Machine-learning estimates, not calculations

ZrS2(0001)/Sb2Te3(0001)
functional: ML-r2SCAN+rVV10
ideal work of separation (W_sep): 0.3 J/m^2

Pm-3m PrMg(111) on R-3m Sr3P2O8(0001)
functional: ML-r2SCAN+rVV10
remark: this method failed a lab check: work of separation
ideal work of separation (W_sep): 1.3 J/m^2

CuS(0001)/YCu5(0001)
functional: ML-r2SCAN+rVV10
ideal work of separation (W_sep): 2.5 J/m^2

Im-3m Cr(100) on P63/mmc MoTe2(0001)
functional: ML-r2SCAN+rVV10
remark: this method failed a lab check: work of separation
ideal work of separation (W_sep): 1.1 J/m^2

I4/mcm Zr2Ni(211) on C2/m NbSb2(001)
functional: ML-r2SCAN+rVV10
ideal work of separation (W_sep): 3.2 J/m^2

P63/mmc WS2(0001) on F-43m AlAs(111)A
functional: ML-r2SCAN+rVV10
ideal work of separation (W_sep): 0.4 J/m^2

Cmcm AgCuS(001) on I4/mmm Bi2O2Te(101)
functional: ML-r2SCAN+rVV10
ideal work of separation (W_sep): 0.6 J/m^2

Fm-3m Ac(110) on P6222 NbSi2(0001)
functional: ML-r2SCAN+rVV10
ideal work of separation (W_sep): 2.2 J/m^2

KLaS2(0001)/tetragonal HfO2(101)
functional: ML-r2SCAN+rVV10
ideal work of separation (W_sep): 0.4 J/m^2

ZrSiS(001)/HfO2(001) (Pbca)
functional: ML-r2SCAN+rVV10
remark: this method failed a lab check: work of separation
ideal work of separation (W_sep): 1.2 J/m^2

CuAu(001)/ZrN(100)
functional: ML-r2SCAN+rVV10
ideal work of separation (W_sep): 2.4 J/m^2

Te(10-10)/BaZrN2(001)
functional: ML-r2SCAN+rVV10
ideal work of separation (W_sep): 0.6 J/m^2

Pd4S(001)/cubic TaN(100)
functional: ML-r2SCAN+rVV10
ideal work of separation (W_sep): 2.9 J/m^2

Ta(100)/B(01-12)
functional: ML-r2SCAN+rVV10
remark: this method failed a lab check: work of separation
ideal work of separation (W_sep): 4.4 J/m^2

TbZn(100)/HfGeO4(001)
functional: ML-r2SCAN+rVV10
remark: this method failed a lab check: work of separation
ideal work of separation (W_sep): 3.3 J/m^2

AgMg(110) on TaC(001) (rock salt structure)
functional: ML-r2SCAN+rVV10
remark: this method has passed no lab check, and failed one on pairs that react
separation work: 1.6 J/m^2

Cr(110)/LiPd(10-10)
functional: ML-r2SCAN+rVV10
ideal work of separation (W_sep): 3.7 J/m^2

NbTe4(100)/AuSn4(110)
functional: ML-r2SCAN+rVV10
ideal work of separation (W_sep): 0.6 J/m^2

Pm-3m ScAl3(100) on Fm-3m ZrN(100)
functional: ML-r2SCAN+rVV10
ideal work of separation (W_sep): 1.8 J/m^2

Ti3O(0001)/Ni3Ge(111)
functional: ML-r2SCAN+rVV10
ideal work of separation (W_sep): 5 J/m^2

HfH2(101)/TaN(10-10) (P-6m2)
functional: ML-r2SCAN+rVV10
ideal work of separation (W_sep): 3 J/m^2

Fm-3m Au(100) on R-3m Bi2Te3(0001)
functional: ML-r2SCAN+rVV10
remark: this method failed a lab check: work of separation
ideal work of separation (W_sep): 0.9 J/m^2

IrSi(010)/PtSe2(0001)
functional: ML-r2SCAN+rVV10
ideal work of separation (W_sep): 1.4 J/m^2

CsS(010)/Cu2O(111)
functional: ML-r2SCAN+rVV10
ideal work of separation (W_sep): 0.8 J/m^2

ScAl3(100)/LaPt2(111)
functional: ML-r2SCAN+rVV10
ideal work of separation (W_sep): 2.9 J/m^2

CuAu(101)/Ca-terminated CaTiO3(010) (orthorhombic perovskite structure)
functional: ML-r2SCAN+rVV10
remark: this method failed a lab check: a work of adhesion's change between two substrates
separation work: 0.9 J/m^2

RbSmO2(10-14)/YTaO4(010)
functional: ML-r2SCAN+rVV10
ideal work of separation (W_sep): 1 J/m^2

YAg(100)/SrRuO3(010)
functional: ML-r2SCAN+rVV10
ideal work of separation (W_sep): 5.4 J/m^2

P63/mmc Tc(10-10) on Cmcm CrB(111)
functional: ML-r2SCAN+rVV10
ideal work of separation (W_sep): 4.7 J/m^2

Er(10-10)/Re(0001)
functional: ML-r2SCAN+rVV10
ideal work of separation (W_sep): 3.8 J/m^2

PdCoO2(01-12)/PrOI(001)
functional: ML-r2SCAN+rVV10
remark: this method failed a lab check: work of separation
ideal work of separation (W_sep): 0.3 J/m^2

Ir(001) on Si-ended Mo5Si3(110) (W5Si3 structure)
functional: ML-r2SCAN+rVV10
remark: this method has passed no lab check, and failed one on pairs that react
separation work: 4.8 J/m^2